{"compound": "non-crystalline Al26.5Si12.6Ba2.9O38.3N19.7", "method": "ML-r²SCAN with HSE06's shift", "remark": "a learned potential made the glass; this method failed a lab check", "predicted Tauc gap [eV]": 4.94}
{"compound": "non-crystalline Si/P-doped Al2O3 (17 cation % Si and 6 cation % P)", "method": "ML-r²SCAN with HSE06's shift", "remark": "a learned potential made the glass; this method failed a lab check", "predicted Tauc gap [eV]": 5.97}
{"compound": "amorphous Sn13Si11Te55S21", "method": "ML-r²SCAN with HSE06's shift", "remark": "a learned potential made the glass; this method failed a lab check", "predicted Tauc gap [eV]": 0.57}
{"compound": "amorphous Mg78Cr11Ba11 oxide", "method": "ML-r²SCAN with HSE06's shift", "remark": "a learned potential made the glass; this method failed a lab check", "predicted Tauc gap [eV]": 3.80}